Source of all values: a machine-learned model estimating the named method's output, not calculations or measurements. Some random noise has been added.

Evaluating the interface segregation energy for one magnesium atom in place of a host Ge atom located at the Ge(001)/TiPt3 boundary (remark: an idealized interface) with ML-predicted DFT-r2SCAN gives about -1.2 eV.
For the pair binding energy (neutral pair from neutral constituents, energy released on pairing) for a vacancy of Hf next to Mn on Hf's site in HfSiO4 (I41/amd), the ML-predicted DFT-HSE06 value is 1.7 eV.
For the relaxed work of separation (cost per unit area of detaching the film, with the impurity on the more favourable face) for the Cu(001)-on-HfSiO4(101) interface carrying 1.1e15 fluorine atoms per square centimetre (remark: not checked against measurements), the ML-predicted DFT-r2SCAN value is about 1.0 J/m².
If ML-predicted DFT-r2SCAN is used for substitutional antimony at the junction of Ni (fcc) and SiGe(110) (remark: an idealized interface), the resulting interface segregation energy (lowest-energy interface site minus semiconductor bulk site) is -0.7 eV.
The ML-predicted DFT-r2SCAN value of the film-substrate work of separation (including relaxation, with the impurity remaining on the surface where it is more stable) for Cd(0001) in contact with Al-terminated AlB2(0001) across an interface containing 11.0 atoms/nm² of chromium (remark: not checked against measurements) is 2.2 J/m².
The ML-predicted DFT-HSE06 number for the total cluster binding energy of a cluster of two N and two Se substituted next to a vacancy in diamond-cubic Ge (Fd-3m) (remark: all defects neutral) is 8.38 eV.
Method: ML-predicted DFT-HSE06; property: pair binding energy (neutral defects, isolated defects minus complex); structure: an As–Hf defect pair (As_{O}–Hf_{Y}) in cubic Y2O3; value: 2.7 eV.
ML-predicted r2SCAN+rVV10 | Mo(110) in contact with TaN-terminated Ta2N(10-11) across an interface containing a sheet density of 1.1e15 titanium atoms per cm² (remark: this method has passed no lab check, and failed one on pairs that react) | work of separation (relaxed separated slabs minus the joined interface, per unit area, with the impurity on its preferred side) | 4.43 J/m²
The table lists the ML-predicted DFT-r2SCAN segregation energy (best interface site versus semiconductor bulk, negative values favour pile-up) for the TaB2 (AlB2 type)/Si(001) heterointerface hosting a single manganese interstitial (remark: an idealized interface) as -2.61 eV.
If you need the film-substrate work of separation (including relaxation, with the impurity remaining on the surface where it is more stable) for a layer of Pt3Sn(111) on a substrate of S-terminated Ti2SC(0001) with 8.7e14 atoms/cm² of manganese sandwiched between them (remark: this method has passed no lab check, and failed one on pairs that react), ML-predicted r2SCAN+rVV10 gives about 3.29 J/m².
What does ML-predicted DFT-HSE06 give for the E<sub>bind</sub> (energy cost of separating the pair) for neutral defects of the (C<sub>Si</sub> + Ni<sub>Si</sub>) complex in Si? 0.2 eV.
Entry for an extra molybdenum atom between lattice sites held at the dopant-decorated vacancy Zn4V in diamond cubic Si (Fd-3m) (remark: all defects neutral): ML-predicted DFT-HSE06 interstitial-to-cluster binding energy = about 2.4 eV.
